Estimated by a model fitted to DFT

## cubic BAs (F-43m), Na on the B site paired with Ti on the B site
ML-estimated HSE06 results
remark: shallow levels aren't counted
transition level below conduction band (+1/0): 1.39 eV

## monoclinic HfO2, W on Hf's site next to interstitial C
ML-HSE06 results
remark: shallow levels aren't counted
transition level below conduction band (+2/+1): 2.91 eV

## wurtzite ZnO, interstitial Be next to interstitial C
surrogate HSE06 results
remark: shallow levels aren't counted
+4/+3 transition level relative to the CBM (downward): 2.33 eV

## alpha-Al2O3 (R-3c), extra, interstitial K atom beside substitutional P on the O sublattice
ML-estimated HSE06 results
remark: shallow levels aren't counted
ε(+3/+2) measured down from the conduction band edge: 6.5 eV

## wurtzite GaN, pair made of Cd replacing Ga and vanadium at an interstitial site
estimated HSE06 results
remark: shallow levels aren't counted
donor ionization energy (+/0): 0.61 eV

## B1 MgO, In on the Mg site next to an extra, interstitial Be atom
estimated HSE06 results
remark: shallow levels aren't counted
+3/+1 transition level relative to the CBM (downward): 1.88 eV

## InGaZnO4 (P2/m), Sc replacing a Ga atom paired with the O vacancy, an ordered alloy
ML-estimated HSE06 results
remark: shallow levels aren't counted
CBM-referenced depth of ε(+2/0): 0.42 eV

## bixbyite Sc2O3, complex of a scandium vacancy and an extra, interstitial chlorine atom
ML-estimated HSE06 results
remark: shallow levels aren't counted
transition level below conduction band (+1/0): 4.2 eV